Approximate values: calculated results with some random noise added.

With exchange and correlation described by approximate r2SCAN, the migration energy in the (0 0 1) plane for vacancy-assisted diffusion of substitutional F on O sites in hexagonal lanthana (P-3m1, 1+ charge state) (remark: At the highest saddle the closed shell isn't the lowest electronic state; In r2SCAN a state with 2 unpaired electrons is lower at the lowest form or the saddle, and no path was calculated in it) is 1.50 eV.
If you need the electron SBH shift for sample 2 of the Si/amorphous Ti$_{0.50}$Si$_{0.50}$ junction with Si replaced by Al at site 5 of the film (neighbour shell of 6 Ti and 3 Si), approximate r2SCAN (VASP, unrelaxed, k points: 4) gives -0.02 eV.
If you need the separation work for R-3m As(0001) on F-43m CuBr(110) (remark: this method failed a lab check: work of separation), approximate r2SCAN+rVV10 gives 0.27 J/m².
Estimated ΔE$_{seg}$ (bulk Ge → interface) for the Si$_{0.5}$Ge$_{0.5}$/Ge(001) interface containing Na interstitials (0.78×10¹⁴ per cm²) (remark: the alloy is an ordered stand-in) (approximate r2SCAN): -0.1 eV.
Applied to vacancy-assisted diffusion of substitutional Pd on Mo sites in bcc molybdenum (Im-3m), approximate r2SCAN gives the vacancy formation energy as about 3.29 eV.
Density functional theory with approximate r2SCAN puts the E$_{rel}$ (lowest found at r = 4.74 Å, q = -1, zero at the nearest pair) for F on O's site next to Sr on Hf's site in HfZrO4 (Pc, an ordered alloy) at 0.41 eV.
In approximate r2SCAN, the ΔE$_{seg}$ (bulk Si → interface) associated with Mg substituting for Ge or Si at the Ge/Si(111) heterointerface (1.95×10¹⁴ per cm²) is about -1.0 eV.
The short answer is that the approximate r2SCAN+rVV10 with HSE06 band edges conduction band offset E$_{c}$(SnS$_{2}$) − E$_{c}$(BiI$_{3}$) for SnS2 on BiI3 is about -0.24 eV.
For monolayer MoTe$_{2}$ stacked on monolayer SnSe, approximate r2SCAN+rVV10 with HSE06 band edges gives the conduction band offset E$_{c}$(MoTe$_{2}$) − E$_{c}$(SnSe) as -0.4 eV.
Within approximate r2SCAN (VASP, relaxed), the energy change on segregation from the bulk for the B-on-Si defect in atomic layer 4 (site 1, next to 4 Si atoms) of the Si/amorphous Ti$_{0.50}$Si$_{0.50}$ junction, sample 23 comes to about -0.4 eV.
Using approximate r2SCAN with HSE06 band edges, we find that the hole Schottky barrier for IrO2 on GaN(10-10) (remark: this method failed its lab check) is about 0.83 eV.
Turning to substitutional Ga on Si site 3 (1 Ti and 4 Si neighbors) in layer 2 of the a-Ti$_{0.50}$Si$_{0.50}$/Si interface (sample 7), the approximate HSE06 with spin–orbit coupling electron SBH shift amounts to about 0.3 eV.
